Surrogate-model predictions

Within ML-estimated r²SCAN+rVV10, a ScTe(10-11)/HoRh(110) stack is found to have a work per unit area to separate the interface into two free surfaces of 1.87 J m⁻². Within ML-estimated r²SCAN+rVV10, the BaF2(111) (fluorite structure)/Ni(001) interface (remark: this method failed a lab check: a work of adhesion's change between two substrates) is found to have a reversible work per unit area to separate the interface into two free surfaces of 0.67 J m⁻². a Cu2GeTe3(010)/Ga(100) stack was studied in ML-estimated r²SCAN+rVV10, where its work per unit area to separate the interface into two free surfaces equals 0.65 J m⁻². an ilmenite-type CaSnO3(0001)/BaMg2P2(0001) stack was studied in ML-estimated r²SCAN+rVV10, where its work per unit area to separate the interface into two free surfaces equals 1.05 J m⁻². a V5Si3(101)/Ru(0001) stack was studied in ML-estimated r²SCAN+rVV10, where its work per unit area to separate the interface into two free surfaces equals 5.4 J m⁻². Within ML-estimated r²SCAN+rVV10, a NbAu2(10-10)/BaAgSb(10-10) stack (remark: this method failed a lab check: work of separation) is found to have a work per unit area to separate the interface into two free surfaces of 1.52 J m⁻². Within ML-estimated r²SCAN+rVV10, P-6m2 WC(10-10) on P6/mmm SrAg5(0001) is found to have a work per unit area to separate the interface into two free surfaces of 2.64 J m⁻². the Ta-terminated TaN(10−12) (tungsten carbide structure)/CuZn(110) interface was studied in ML-estimated r²SCAN+rVV10 (remark: this method has passed no lab check, and failed one on pairs that react), where its reversible work per unit area to separate the interface into two free surfaces equals 3.35 J m⁻². a NbGa3(101)/La10Si8O3(10-10) stack was studied in ML-estimated r²SCAN+rVV10, where its work per unit area to separate the interface into two free surfaces equals 2.44 J m⁻². the ScB2(10−11) (aluminium diboride structure)/K(110) interface was studied in ML-estimated r²SCAN+rVV10 (remark: this method has passed no lab check, and failed one on pairs that react), where its reversible work per unit area to separate the interface into two free surfaces equals 0.86 J m⁻². a Nb3Pt(100)/t-HfO2(100) stack was studied in ML-estimated r²SCAN+rVV10 (remark: this method failed a lab check: work of separation), where its work per unit area to separate the interface into two free surfaces equals 2.72 J m⁻². Within ML-estimated r²SCAN+rVV10, Fd-3m Si(111) on Pmn21 Cu2CdSiSe4(010) is found to have a work per unit area to separate the interface into two free surfaces of 1.2 J m⁻². Within ML-estimated r²SCAN+rVV10, a Mo(110)/CaPtF6(12-32) stack (remark: this method failed a lab check: work of separation) is found to have a work per unit area to separate the interface into two free surfaces of 3.24 J m⁻². Within ML-estimated r²SCAN+rVV10, a KNbO3(100)/monoclinic Al2O3(100) stack is found to have a work per unit area to separate the interface into two free surfaces of 0.75 J m⁻². a TiSb2(112)/LaZn(110) stack was studied in ML-estimated r²SCAN+rVV10, where its work per unit area to separate the interface into two free surfaces equals 1.98 J m⁻². Within ML-estimated r²SCAN+rVV10, CuAu(101) on B-ended MgB2(0001) (aluminium diboride structure) (remark: this method has passed no lab check, and failed one on pairs that react) is found to have a reversible work per unit area to separate the interface into two free surfaces of 3.16 J m⁻². Within ML-estimated r²SCAN+rVV10, a V8N(110)/LiTl(100) stack is found to have a work per unit area to separate the interface into two free surfaces of 2.65 J m⁻². a Mo3Ge(111)/A15 W(111) stack was studied in ML-estimated r²SCAN+rVV10, where its work per unit area to separate the interface into two free surfaces equals 6.15 J m⁻². a Ba2Nb5O9(001)/cubic CsPbBr3(100) stack was studied in ML-estimated r²SCAN+rVV10 (remark: this method failed a lab check: work of separation), where its work per unit area to separate the interface into two free surfaces equals 0.98 J m⁻². Rh(111) on VSi2(11−21) (C40 structure) was studied in ML-estimated r²SCAN+rVV10 (remark: this method has passed no lab check, and failed one on pairs that react), where its reversible work per unit area to separate the interface into two free surfaces equals 5.14 J m⁻². a Ba2PbO4(001)/RuAs2(101) stack was studied in ML-estimated r²SCAN+rVV10, where its work per unit area to separate the interface into two free surfaces equals 1.51 J m⁻². Im-3m W(100) on P-31m Ta2N(10-10) was studied in ML-estimated r²SCAN+rVV10, where its work per unit area to separate the interface into two free surfaces equals 4.78 J m⁻². Within ML-estimated r²SCAN+rVV10, a TiC(100)/BaNiO3(11-20) stack (remark: this method failed a lab check: work of separation) is found to have a work per unit area to separate the interface into two free surfaces of 1.39 J m⁻². a Tl(0001)/TlBiTe2(0001) stack was studied in ML-estimated r²SCAN+rVV10 (remark: this method failed a lab check: work of separation), where its work per unit area to separate the interface into two free surfaces equals 0.46 J m⁻².